Machine-learning estimates, not calculations

According to surrogate r2SCAN+rVV10, Ta₅Si₃ (101) deposited on Ta₅Ge₃ (101) has a work of separation W_sep of 5.1 J/m2.
According to surrogate r2SCAN+rVV10, ScAl₃N₄ (010) [wurtzite (11-20)] deposited on MnTiO₃ (011̄2) has a work of separation W_sep of 2.8 J/m2.
At the surrogate r2SCAN+rVV10 level, Ga (001) deposited on Co₂MnSi (110) shows a work of separation W_sep of 2.7 J/m2.
According to surrogate r2SCAN+rVV10, TiGa₃ (112) deposited on Ta₅N₆ (101̄0) has a work of separation W_sep of 3.6 J/m2.
At the surrogate r2SCAN+rVV10 level, Mg₂Si (110) deposited on TmNiSb (110) shows a work of separation W_sep of 2.1 J/m2.
At the surrogate r2SCAN+rVV10 level, HgIn (101̄4) deposited on TiGe₂ (111) shows a work of separation W_sep of 1.2 J/m2.
At the surrogate r2SCAN+rVV10 level, AgAlTe₂ (101) deposited on ZrGeO₄ (112) shows a work of separation W_sep of 0.9 J/m2.
At the surrogate r2SCAN+rVV10 level, In (110) deposited on rhombohedral MoS₂ (0001) (remark: this method failed a lab check: work of separation) shows a work of separation W_sep of 0.4 J/m2.